Estimates for ideal, clean interfaces

KDyS2(10-11) (R-3m) on a Ca2Sn(001) (Pnma) substrate by ML-estimated r²SCAN+rVV10 → work of separation W_sep 0.92 J/m2
Pd(001) on CaTiO3(100) (orthorhombic perovskite structure) by ML-estimated r²SCAN+rVV10 (remark: this method failed a lab check: a work of adhesion's change between two substrates) → work of separation W_sep 1.09 J/m2
K(110) (Im-3m) on a Sr4As2O(101) (I4/mmm) substrate by ML-estimated r²SCAN+rVV10 (remark: this method failed a lab check: work of separation) → work of separation W_sep 0.42 J/m2
Cmce P(010) on R-3m CdCN2(01-12) by ML-estimated r²SCAN+rVV10 → work of separation W_sep 0.38 J/m2
Fm-3m Rh(100) on Pnma Ru2Si(001) by ML-estimated r²SCAN+rVV10 → work of separation W_sep 4.84 J/m2
TiGe2(010) (Fddd) on a Bi(0001) (R-3m) substrate by ML-estimated r²SCAN+rVV10 → work of separation W_sep 0.67 J/m2
YOF(0001) (R-3m) on a Li3Sb(100) (Fm-3m) substrate by ML-estimated r²SCAN+rVV10 → work of separation W_sep 0.54 J/m2
Hf(0001) (P6_3/mmc) on a SiO2(101) (P4_12_12) substrate by ML-estimated r²SCAN+rVV10 (remark: this method failed a lab check: work of separation) → work of separation W_sep 3.02 J/m2
CdZnTe2(100) (P-4m2) [zincblende (110)] on an InNbO4(110) (P2/c) substrate by ML-estimated r²SCAN+rVV10 → work of separation W_sep 0.63 J/m2
Nb3Au(111) (Pm-3n) on a PdTe(0001) (P6_3/mmc) substrate by ML-estimated r²SCAN+rVV10 → work of separation W_sep 3.66 J/m2
Gd2BiO2(101) (I4/mmm) on a CaI2(0001) (P-3m1) substrate by ML-estimated r²SCAN+rVV10 (remark: this method failed a lab check: work of separation) → work of separation W_sep 0.22 J/m2
FePt(001) (P4/mmm) on a NbIr(100) (P4/mmm) substrate by ML-estimated r²SCAN+rVV10 → work of separation W_sep 4.9 J/m2
MnPd(110) (P4/mmm) on a Cr3C(011) (Pnma) substrate by ML-estimated r²SCAN+rVV10 → work of separation W_sep 4.13 J/m2
Zr5Si3(10-10) (P6_3/mcm) on a CuS2(100) (Pa-3) substrate by ML-estimated r²SCAN+rVV10 → work of separation W_sep 4.24 J/m2
TaO2(110) (P4_2/mnm) on a VP(10-10) (P6_3/mmc) substrate by ML-estimated r²SCAN+rVV10 → work of separation W_sep 1.29 J/m2
Ir(111)/LaAlO3(10−14) (rhombohedral perovskite type) stack by ML-estimated r²SCAN+rVV10 (remark: this method failed a lab check: a work of adhesion's change between two substrates) → work of separation W_sep 1.45 J/m2
I4/mmm Y2BiO2(103) on I4/mcm Hf2Si(101) by ML-estimated r²SCAN+rVV10 → work of separation W_sep 1.97 J/m2
AuZn(111) (Pm-3m) on a Se(10-10) (P3_121) substrate by ML-estimated r²SCAN+rVV10 (remark: this method failed a lab check: work of separation) → work of separation W_sep 1.02 J/m2
Fm-3m LaSb(100) on Fm-3m VN(100) by ML-estimated r²SCAN+rVV10 → work of separation W_sep 1.13 J/m2
CaTi2O4(001) (Cmcm) on a NdSb(100) (Fm-3m) substrate by ML-estimated r²SCAN+rVV10 → work of separation W_sep 1.11 J/m2
Sn2S3(101) (Pnma) on a Sb2S3(101) (Pnma) substrate by ML-estimated r²SCAN+rVV10 → work of separation W_sep 0.33 J/m2
I41/amd GdVO4(100) on P-3m1 Tm2O2S(0001) by ML-estimated r²SCAN+rVV10 → work of separation W_sep 1.17 J/m2
InSiTe3(0001) (P-31m) on a CaZn2As2(0001) (P-3m1) substrate by ML-estimated r²SCAN+rVV10 → work of separation W_sep 0.59 J/m2
TlCl(100) (Pm-3m) on a KH(100) (Fm-3m) substrate by ML-estimated r²SCAN+rVV10 → work of separation W_sep 0.3 J/m2
La2BiO2(101) (I4/mmm) on a ThSiO4(100) (I4_1/amd) substrate by ML-estimated r²SCAN+rVV10 (remark: this method failed a lab check: work of separation) → work of separation W_sep 1.09 J/m2
TiSi(210) (Pnma) on a BAs(110) (F-43m) substrate by ML-estimated r²SCAN+rVV10 (remark: this method failed a lab check: work of separation) → work of separation W_sep 1.93 J/m2
TaC(100) (Fm-3m) on an YSe(100) (Fm-3m) substrate by ML-estimated r²SCAN+rVV10 → work of separation W_sep 1.3 J/m2
NiMnSb(110) (F-43m) on a Ta2Se3(10-1) (P2_1/m) substrate by ML-estimated r²SCAN+rVV10 → work of separation W_sep 0.88 J/m2
Co2MnSi(110) (Fm-3m) on a CaSe(100) (Fm-3m) substrate by ML-estimated r²SCAN+rVV10 (remark: this method failed a lab check: work of separation) → work of separation W_sep 0.85 J/m2
R-3c Ti2O3(0001) on Pnma BaI2(001) by ML-estimated r²SCAN+rVV10 (remark: this method failed a lab check: work of separation) → work of separation W_sep 0.89 J/m2
Rh(111)/Ta-ended TaN(0001) (ε-TaN structure) stack by ML-estimated r²SCAN+rVV10 (remark: this method has passed no lab check, and failed one on pairs that react) → work of separation W_sep 6.81 J/m2
P6/mmm CoSn(0001) on R-3c Al2O3(01-12) by ML-estimated r²SCAN+rVV10 (remark: this method failed a lab check: work of separation) → work of separation W_sep 1.48 J/m2